Hf6GaGe6N17 (I4132) by ML-r2SCAN → bulk elastic modulus 212 GPa
Sc3Zn4Si2 (P-62m) by ML-r2SCAN+rVV10 → enthalpy of formation -0.61 eV/atom
PdPt2Au2 (Pmmn) by ML-r2SCAN → estimated energy band gap 0.00 eV
Sr2Ru3Pt3 (I4/m) by ML-PBEsol → modulus of rigidity 48.8 GPa
BaLaInS4 (Pnma) by ML-r2SCAN+rVV10 → bulk elastic modulus 51.3 GPa
BeNi2GeAs5 (C2/m) by ML-optB86b-vdW → enthalpy of formation -0.19 eV/atom
(110)-oriented SrMoO4 surface (I41/amd), from the bulk band edges by ML-r2SCAN → ionization energy 8.04 eV
Ba15Li6O38 (P21/c), at 300 K by ML-r2SCAN+U → κL (isotopically pure) 1.20 W m-1 K-1
BaCaLa6S3O10 (Pm) by ML-r2SCAN → static dielectric constant ε0 21.5
ZrTi16Bi6O43 (P2) by ML-r2SCAN → bulk elastic modulus 122 GPa
a-Si3As16Te81 by ML-r2SCAN+D3 (remark: a learned potential made the glass) → estimated band gap Eg excluding band-tail states 0.91 eV
1L-PdSe2 in contact with TaC(100) by ML-r2SCAN+rVV10 with HSE06 band edges (remark: this method failed a lab check) → Ec − EF at the interface 0.77 eV
Fe3B2 (R-3c), (0001) surface by ML-r2SCAN → work function φ 4.61 eV
Al alloyed with Hg (T = 750 K) by ML-r2SCAN → ΔG_seg (bulk → GB) -0.42 eV
W3TeI3Br3O (P3m1) by ML-r2SCAN+rVV10 → enthalpy of formation -0.52 eV/atom
Ge(110) covered by MoSi2 by ML-r2SCAN → interfacial energy 1.76 J/m2
double perovskite Sr2HoSbO6 by ML-r2SCAN → electron effective mass 0.48 m₀
C4H6O2N2 (Pc) by ML-r2SCAN+rVV10 → bulk elastic modulus 16.8 GPa
(10-13)-oriented Mn4Co4Ni surface (P-3m1) by ML-r2SCAN → work function φ 4.16 eV
Pr2MgOsO6 (R-3) by ML-HSE06 → ion-clamped dielectric constant 4.90
Bi2CdPdO6 (R3) by ML-r2SCAN → mh* 2.85 m₀
H in Al at 550 K by ML-r2SCAN → ΔG_seg (bulk → GB) -0.20 eV
PbSn0.5Ti0.5O3/CaZr0.5Ti0.5O3 heterojunction, pseudomorphic on LaScO3(001) by an ML model of a dielectric-dependent hybrid + spin-orbit coupling (remark: this method failed a lab check) → hole barrier from PbSn0.5Ti0.5O3 into CaZr0.5Ti0.5O3 0.94 eV
film of orthorhombic MoO3(100) on CaF2-type NiSi2(111) by ML-r2SCAN+rVV10 (remark: this method failed a lab check) → work of separation W_sep 1.08 J/m2
Na2MnO5 (Pca21) by ML-r2SCAN+U → mh* 18.1 m₀
Sr3ZnGa2Ge6Pt3 (P-1) by ML-r2SCAN, quasi-harmonic to first order → αV/3 at 300 K (r2SCAN) 14.0 ppm/K
La2Ag3Ir4Ga (P-4m2) by ML-r2SCAN → estimated energy band gap 0.00 eV
(111)-oriented Ra4Th2Pt3RhAu8 surface (P-43m) by ML-r2SCAN → surface energy γ 0.67 J/m2
hexagonal MoP(10-11)/cubic BP(110) contact by ML-r2SCAN+rVV10 with HSE06 band edges (remark: this method failed a lab check) → Ec − EF at the interface 1.25 eV
HgCd2Se3 (Imm2), 300 K by ML-r2SCAN+rVV10 → κL (isotopically pure) 1.00 W m-1 K-1
Nb6Sb3Te10As (P1) by ML-HSEsol (remark: without LO-TO splitting) → top zone-centre optical mode 267 cm⁻¹
(101)-oriented Sc12Al15Si4B5 surface (I-42m) by an ML model of the study of adsorption in HSE06+D4 (starting from r2SCAN's structures) → E_ads of H2O (HSE06+D4) -1.07 eV